* hexagonal MgCo3Ge2 in P6/mmm: ML-DFT (r2SCAN) reflectance (550 nm) 50.8 %
* tetragonal Sc4Al2Co15Cu2Rh15 in P4mm: ML-DFT (r2SCAN) reflectance (550 nm) 59.2 %
* Hf2Pd9Ag in P4/mmm: ML-DFT (r2SCAN) reflectance (550 nm) 60.8 %
* Ba6Rh2In in P-31m: ML-DFT (r2SCAN) reflectance (550 nm) 43.6 %
* orthorhombic Ca3Ag2Ga9 in Immm: ML-DFT (r2SCAN) reflectance (550 nm) 63.1 %
* orthorhombic MgSc3O in Cmcm: ML-DFT (r2SCAN) reflectance (550 nm) 50.9 %
* monoclinic Mg4Ir2LiGe in P2_1: ML-DFT (r2SCAN) reflectance (550 nm) 49.8 %
* cubic ZrZn7 in Fm-3m: ML-DFT (r2SCAN) reflectance (550 nm) 58.8 %
* rhombohedral CaScMg2Au4 in R-3m: ML-DFT (r2SCAN) reflectance (550 nm) 61.8 %
* Ru4PAl3 in Pmmm: ML-DFT (r2SCAN) reflectance (550 nm) 34.8 %
* tetragonal La3Sc6Fe2Cu3Si in I4mm: ML-DFT (r2SCAN) reflectance (550 nm) 53.6 %
* orthorhombic HfZn2Ge2 in Cmcm: ML-DFT (r2SCAN) reflectance (550 nm) 60.2 %